Crystal & Space group & Functional & States at the Fermi level [per eV per atom] \\
\hline
hafnium scandium aluminum germanide (HfSc$_2$Al$_3$Ge$_3$) & R3m, No. 160 & ML-r2SCAN meta-GGA & 0.336 \\
Ba$_2$Zn$_2$As$_2$P & C2/m, No. 12 & ML-r2SCAN+rVV10 & 0.144 \\
Ta-Ni-Pt compound Ta$_2$NiPt$_3$ & Pmm2, No. 25 & ML-r2SCAN meta-GGA & 0.541 \\
Sc-Mn-In compound ScMnIn & Amm2, No. 38 & ML-r2SCAN meta-GGA & 0.666 \\
Sr$_2$PdO$_3$Al$_4$ & P$\bar{4}$m2, No. 115 & ML-r2SCAN meta-GGA & 0.262 \\
LaRhNiGeAs & P4/nmm, No. 129 & ML-r2SCAN meta-GGA & 0.585 \\
ordered Hf$_{0.75}$Ti$_{0.25}$Sb$_{0.5}$P$_{0.5}$ & P3m1, No. 156 & ML-r2SCAN meta-GGA & 0.251 \\
YTiGa & P4/nmm & ML-r2SCAN meta-GGA & 0.578 \\
La4ZnSn & P21/m & ML-r2SCAN meta-GGA & 0.86 \\
ordered Ti$_{0.5}$Zr$_{1.5}$GaN & P3m1, No. 156 & ML-r2SCAN meta-GGA & 0.363 \\
LaYB$_4$Mo$_4$ & P$\bar{1}$, No. 2 & ML-r2SCAN meta-GGA & 0.402 \\
W-Ru-Ga compound WRu$_3$Ga$_2$ & P4/mmm, No. 123 & ML-r2SCAN meta-GGA & 0.559 \\
hafnium tin carbide (Hf$_3$SnC) & P2$_1$/c, No. 14 & ML-r2SCAN meta-GGA & 0.425 \\
Ir-Zr-In compound Ir$_2$ZrIn & I4/mmm, No. 139 & ML-r2SCAN meta-GGA & 0.225 \\
Lu-Co-Al compound Lu$_3$Co$_2$Al$_3$ & Cmcm, No. 63 & ML-r2SCAN meta-GGA & 0.603 \\
Ag-Mn-Ir compound Ag$_2$MnIr$_3$ & Cmmm, No. 65 & ML-r2SCAN meta-GGA & 0.662 \\
Mg2Pt5Si3 & Cmc21 & ML-r2SCAN meta-GGA & 0.280 \\
La-Mg-Pd-Ti compound La$_2$MgPd$_3$Ti$_4$ & Fmm2, No. 42 & ML-r2SCAN meta-GGA & 0.81 \\
Ti-Fe-Ru compound TiFeRu & P$\bar{3}$m1, No. 164 & ML-r2SCAN meta-GGA & 0.357 \\
Pd-Al compound Pd$_{13}$Al$_2$ & P$\bar{1}$, No. 2 & ML-r2SCAN meta-GGA & 0.95 \\
TiPt2Zn & Pmmn & ML-r2SCAN meta-GGA & 0.390 \\
yttrium cobalt palladium arsenide (Y$_2$CoPd$_3$As$_4$) & P$\bar{4}$m2, No. 115 & ML-r2SCAN meta-GGA & 0.271 \\
Pd-Au-Ga compound Pd$_9$Au$_2$Ga & P4/mmm, No. 123 & ML-r2SCAN meta-GGA & 0.97 \\
gold iridium phosphide (Au$_2$Ir$_2$P) & Immm, No. 71 & ML-r2SCAN meta-GGA & 0.354 \\